Machine-learning estimates, not calculations

TiTe$_{2}$(0001) deposited on P(010) / ML-r²SCAN+rVV10 (remark: this method failed a lab check: work of separation) / W$_{sep}$ 0.3 J m-2
NbPd$_{3}$(112) deposited on tetragonal PbTiO$_{3}$(100) / ML-r²SCAN+rVV10 (remark: this method failed a lab check: work of separation) / W$_{sep}$ 1.71 J m-2
Pm-3m VTc(100) on F-43m BN(110) / ML-r²SCAN+rVV10 (remark: this method failed a lab check: work of separation) / W$_{sep}$ 2.73 J m-2
PrHg(110) deposited on LaSeF(10-10) / ML-r²SCAN+rVV10 (remark: this method failed a lab check: work of separation) / W$_{sep}$ 0.97 J m-2
Fe(110) deposited on Mo$_{5}$Ge$_{3}$(110) / ML-r²SCAN+rVV10 / W$_{sep}$ 4.18 J m-2
cubic BN(110) deposited on BeTe(110) / ML-r²SCAN+rVV10 / W$_{sep}$ 0.24 J m-2
Si-ended Ti$_{3}$SiC$_{2}$(0001) (312 MAX structure)–Sr(001) interface / ML-r²SCAN+rVV10 (remark: this method has passed no lab check, and failed one on pairs that react) / W$_{sep}$ 2.18 J m-2
SrAs(10-10) deposited on BaO$_{2}$(110) / ML-r²SCAN+rVV10 / W$_{sep}$ 0.68 J m-2
Ir(110) deposited on Pd$_{3}$B(001) / ML-r²SCAN+rVV10 / W$_{sep}$ 4.1 J m-2
Zr$_{5}$Ge$_{3}$(10-10) deposited on RuAl(100) / ML-r²SCAN+rVV10 / W$_{sep}$ 5.34 J m-2
AuSn$_{4}$(001) deposited on InVO$_{4}$(010) / ML-r²SCAN+rVV10 (remark: this method failed a lab check: work of separation) / W$_{sep}$ 1.04 J m-2
FeNi$_{3}$(100) deposited on ferroelectric orthorhombic HfO$_{2}$(110) / ML-r²SCAN+rVV10 (remark: this method failed a lab check: work of separation) / W$_{sep}$ 2.15 J m-2
R-3 ZnSnF6(11-20) on Fm-3m Rb2Se(111) / ML-r²SCAN+rVV10 / W$_{sep}$ 0.58 J m-2
TaC(100) deposited on CuPN$_{2}$(101) / ML-r²SCAN+rVV10 (remark: this method failed a lab check: work of separation) / W$_{sep}$ 2.18 J m-2
P63/mmc Hf(0001) on Pm-3m YB6(110) / ML-r²SCAN+rVV10 / W$_{sep}$ 4.44 J m-2
Fm-3m Rh(100) on P-6m2 TaN(10-10) / ML-r²SCAN+rVV10 / W$_{sep}$ 3.15 J m-2